Ni3P2S8 (space group #164), temp. 300 K by ML-r2SCAN+rVV10 → heat capacity weighted anharmonic linewidth percent of frequency 1.03
Al6VSb2 (space group P-62m) by ML-r2SCAN → log moment slope with log volume 2.90